# Predictions of a model fitted to DFT

Calculations on monoclinic disodium disulfate in C2/c (300 K) with ML-DFT (r2SCAN) yield a kL (no isotope scattering) of 1.11 W/(m·K). With ML-DFT (r2SCAN), we obtain for TlAl3As4 in I-42m (at 300 K) a kL (no isotope scattering) of 13.1 W/(m·K). With ML-DFT (r2SCAN), we obtain for monoclinic LiAg2VO4 in Cc (300 K) a kL (no isotope scattering) of 0.93 W/(m·K). Calculations on monoclinic KVPbS2O2 in C2/c (300 K) with ML-DFT (r2SCAN) yield a kL (no isotope scattering) of 0.77 W/(m·K). With ML-r²SCAN+U, we obtain for rhombohedral InGaF6 in R-3 (300 K) a kL (no isotope scattering) of 6.4 W/(m·K). Calculations on tetragonal SmLa2O4Cl in P4/mmm (300 K) with ML-DFT (r2SCAN) yield a kL (no isotope scattering) of 5.4 W/(m·K). With ML-DFT (r2SCAN), we obtain for orthorhombic AgZnYF6 in Aem2 (300 K) a kL (no isotope scattering) of 1.61 W/(m·K). With ML-r²SCAN+U, we obtain for Ba8CaNi7F32 in P1 (at 300 K) a kL (no isotope scattering) of 1.19 W/(m·K). With ML-DFT (r2SCAN), we obtain for Sc7RhSe6O6 in Cmc21 (at 300 K) a kL (no isotope scattering) of 2.33 W/(m·K). With ML-DFT (r2SCAN), we obtain for HfGeO4 in Cmmm (at 300 K) a kL (no isotope scattering) of 19.1 W/(m·K). With ML-r²SCAN+rVV10, we obtain for triclinic Ca3Re2GeSe5S3 in P-1 (300 K) a kL (no isotope scattering) of 1.04 W/(m·K). With ML-DFT (r2SCAN), we obtain for monoclinic AgMg2TmS4 in Cm (300 K) a kL (no isotope scattering) of 1.39 W/(m·K). Calculations on rhombohedral Ba3Ac6Si6O25 in R-3m (temperature: 300) with ML-DFT (r2SCAN) yield a κL (avg., isotopically pure, 300 K, r2SCAN-BTE) of 1.25 W/(m·K). With ML-DFT (r2SCAN), we obtain for triclinic CsCa4Nb5WO20 in P-1 a κL (avg., isotopically pure, 300 K, r2SCAN-BTE) of 2.39 W/(m·K). Calculations on tetragonal Ag2HgGeS4 in I-42m (temperature: 300) with ML-DFT (r2SCAN) yield a κL (avg., isotopically pure, 300 K, r2SCAN-BTE) of 0.41 W/(m·K). With ML-DFT (r2SCAN), we obtain for tetragonal MgZrNi2Sb2 in I-42d a κL (avg., isotopically pure, 300 K, r2SCAN-BTE) of 9.0 W/(m·K).